Estimated by a model fitted to DFT

crystal & space group & case & functional & result \\
\hline
gallium(III) nitride & - & molybdenum-nitrogen pair ($\mathrm{Mo_{Ga}}$–$\mathrm{N_{i}}$) & ML-predicted HSE06 & pair binding energy for neutral defects (positive = bound) 1.98 eV \\
θ-Al2O3 & C2/m & Ag on Al's site next to Zn on Al's site & ML-predicted HSE06 & pair binding energy for Fermi level at the conduction band minimum (positive = bound) -0.92 eV \\
rutile germanium oxide & - & boron-magnesium pair ($\mathrm{B_{Ge}}$–$\mathrm{Mg_{Ge}}$) & ML-predicted HSE06 & pair binding energy for ($\mathrm{B_{Ge}}$–$\mathrm{Mg_{Ge}}$)$^{-1}$ formed from $\mathrm{B_{Ge}}^{-1}$ + $\mathrm{Mg_{Ge}}^{0}$ (positive = bound) 1.01 eV \\
4H-silicon carbide & P6$_3$mc & chlorine-nitrogen pair ($\mathrm{Cl_{C}}$–$\mathrm{N_{C}}$) & surrogate HSE06 & pair binding energy for ($\mathrm{Cl_{C}}$–$\mathrm{N_{C}}$)$^{0}$ formed from $\mathrm{Cl_{C}}^{-1}$ + $\mathrm{N_{C}}^{+1}$ (positive = bound) 0.79 eV \\
bixbyite indium sesquioxide & Ia$\bar{3}$ & beryllium-hydrogen pair ($\mathrm{Be_{In}}$–$\mathrm{H_{i}}$) & ML-estimated HSE06 & pair binding energy for Fermi level at the conduction band minimum (positive = bound) 1.11 eV \\
zinc oxide & - & substitutional nitrogen on the oxygen site next to substitutional potassium on the zinc site & surrogate HSE06 & pair binding energy for ($\mathrm{K_{Zn}}$–$\mathrm{N_{O}}$)$^{+4}$ formed from $\mathrm{K_{Zn}}^{+1}$ + $\mathrm{N_{O}}^{+3}$ (positive = bound) 2.91 eV \\
monoclinic zirconium oxide & - & carbon-calcium pair ($\mathrm{C_{Zr}}$–$\mathrm{Ca_{Zr}}$) & ML-predicted HSE06 & pair binding energy for ($\mathrm{C_{Zr}}$–$\mathrm{Ca_{Zr}}$)$^{0}$ formed from $\mathrm{C_{Zr}}^{0}$ + $\mathrm{Ca_{Zr}}^{0}$ (positive = bound) 1.53 eV \\
HfO2 & Pca21 & Ta on Hf's site next to interstitial C & ML-predicted HSE06 & pair binding energy for ($\mathrm{Ta_{Hf}}$–$\mathrm{C_{i}}$)$^{+5}$ formed from $\mathrm{Ta_{Hf}}^{+1}$ + $\mathrm{C_{i}}^{+4}$ (positive = bound) -0.33 eV \\
hexagonal lanthanum(III) oxide & - & chlorine-strontium pair ($\mathrm{Cl_{O}}$–$\mathrm{Sr_{La}}$) & ML-estimated HSE06 & pair binding energy for Fermi level in the middle of the gap (positive = bound) 0.41 eV \\
2H-tungsten disulphide & P6$_3$/mmc & selenium-vacancy pair ($\mathrm{Se_{S}}$–$\mathrm{v_{S}}$) & ML-HSE06 & pair binding energy for neutral defects (positive = bound) 0.02 eV \\
diamond (carbon) & - & beryllium-selenium pair ($\mathrm{Be_{C}}$–$\mathrm{Se_{C}}$) & estimated HSE06 & pair binding energy for Fermi level in the middle of the gap (positive = bound) 5.32 eV \\
wurtzite AlN & P63mc & P on N's site next to interstitial H & ML-predicted HSE06 & pair binding energy for neutral defects (positive = bound) 0.3 eV \\
cassiterite (stannic oxide) & - & silver-tellurium pair ($\mathrm{Ag_{Sn}}$–$\mathrm{Te_{O}}$) & ML-predicted HSE06 & pair binding energy for ($\mathrm{Ag_{Sn}}$–$\mathrm{Te_{O}}$)$^{+1}$ formed from $\mathrm{Ag_{Sn}}^{-1}$ + $\mathrm{Te_{O}}^{+2}$ (positive = bound) 3.69 eV \\
InGaZnO4 & P2/m & As on Zn's site next to Ti on In's site, an ordered alloy & ML-predicted HSE06 & pair binding energy for Fermi level at the valence band maximum (positive = bound) -0.7 eV \\
alpha-quartz SiO2 & P3221 & Li on Si's site next to interstitial Cu & ML-predicted HSE06 & pair binding energy for Fermi level in the middle of the gap (positive = bound) 3.93 eV \\
monoclinic gallia & - & nitrogen-iron pair ($\mathrm{N_{O}}$–$\mathrm{Fe_{i}}$) & ML-estimated HSE06 & pair binding energy for Fermi level at the conduction band minimum (positive = bound) 0.28 eV \\
zinc-blende GaAs & F-43m & La on Ga's site next to Se on As's site & ML-estimated HSE06 & pair binding energy for ($\mathrm{La_{Ga}}$–$\mathrm{Se_{As}}$)$^{+1}$ formed from $\mathrm{La_{Ga}}^{0}$ + $\mathrm{Se_{As}}^{+1}$ (positive = bound) 0.22 eV \\
zircon (ZrSiO$_4$) & - & arsenic-vacancy pair ($\mathrm{As_{Si}}$–$\mathrm{v_{O}}$) & ML-estimated HSE06 & pair binding energy for ($\mathrm{As_{Si}}$–$\mathrm{v_{O}}$)$^{+1}$ formed from $\mathrm{As_{Si}}^{+1}$ + $\mathrm{v_{O}}^{0}$ (positive = bound) 2.01 eV \\
HfSiO4 & I41/amd & Al on Hf's site next to Sc on Hf's site & ML-estimated HSE06 & pair binding energy for ($\mathrm{Al_{Hf}}$–$\mathrm{Sc_{Hf}}$)$^{+1}$ formed from $\mathrm{Al_{Hf}}^{+1}$ + $\mathrm{Sc_{Hf}}^{0}$ (positive = bound) 0.69 eV \\
α-SnO & P4/nmm & Ti on Sn's site next to Ti on Sn's site & ML-HSE06 & pair binding energy for ($\mathrm{Ti_{Sn}}$–$\mathrm{Ti_{Sn}}$)$^{0}$ formed from $\mathrm{Ti_{Sn}}^{0}$ + $\mathrm{Ti_{Sn}}^{0}$ (positive = bound) -0.01 eV \\
beta-silicon nitride & - & phosphorus-carbon pair ($\mathrm{P_{Si}}$–$\mathrm{C_{i}}$) & ML-estimated HSE06 & pair binding energy for ($\mathrm{P_{Si}}$–$\mathrm{C_{i}}$)$^{-3}$ formed from $\mathrm{P_{Si}}^{-1}$ + $\mathrm{C_{i}}^{-2}$ (positive = bound) 1.03 eV \\
germanium & - & germanium-nitrogen pair ($\mathrm{Ge_{i}}$–$\mathrm{N_{i}}$) & ML-estimated HSE06 & pair binding energy for Fermi level at the conduction band minimum (positive = bound) 1.64 eV \\
zinc-blende InP & F-43m & interstitial Mn next to interstitial Ni & ML-HSE06 & pair binding energy for ($\mathrm{Mn_{i}}$–$\mathrm{Ni_{i}}$)$^{0}$ formed from $\mathrm{Mn_{i}}^{0}$ + $\mathrm{Ni_{i}}^{0}$ (positive = bound) 0.34 eV \\
cuprite dicopper oxide & - & scandium-vacancy pair ($\mathrm{Sc_{Cu}}$–$\mathrm{v_{O}}$) & ML-predicted HSE06 & pair binding energy for neutral defects (positive = bound) 0.26 eV \\